Estimated by a model fitted to DFT

Compound; Theory; Remark; Interfacial work of separation [J m⁻²]
Pm-3m TmTl(110) on R-3c LaCuO3(11-20); ML-predicted r²SCAN+rVV10; -; 4.44
NbSe₂(0001)/ZrAl₃(001) interface; ML-predicted r²SCAN+rVV10; -; 1.42
Im-3m W(110) on Cmcm SnSe(111); ML-predicted r²SCAN+rVV10; this method failed a lab check: work of separation; 2.83
Cs(110)/TbTe(100) interface; ML-predicted r²SCAN+rVV10; -; 0.48